Surrogate-model predictions

[ML-estimated HSE06] β-Ga2O3 (C2/m), Ag on Ga's site next to interstitial Ga (remark: shallow levels aren't counted): transition level above valence band (+3/+2) = 0.27 eV
[estimated HSE06] 2H-MoS2 (P63/mmc), F on S's site next to interstitial C (remark: shallow levels aren't counted): transition level above valence band (+1/0) = 0.91 eV
[estimated HSE06] 4H-SiC, gallium-for-silicon substitution paired with a platinum-for-silicon substitution (remark: shallow levels aren't counted): transition level above valence band (0/-1) = 0.8 eV
[ML-HSE06] argutite (GeO₂), nitrogen-for-oxygen substitution paired with a phosphorus-for-germanium substitution (remark: shallow levels aren't counted): transition level above valence band (+1/0) = 1.51 eV